# Surrogate-model predictions

Task: estimate the ML-HSE06 hybrid DFT result for MoS (Fm-3c).
Answer: estimated band-gap energy 0.00 eV

Q: What does ML-HSE06 hybrid DFT give for Pb3ZrO5 (Pmmn)?
A: The estimated band-gap energy is 2.68 eV.

Task: estimate the ML-HSE06 hybrid DFT result for K3Y3PaS8 (R-3m).
Answer: estimated band-gap energy 1.93 eV

Q: What does ML-HSE06 hybrid DFT give for Ti15IrO32 (C2)?
A: The estimated band-gap energy is 1.77 eV.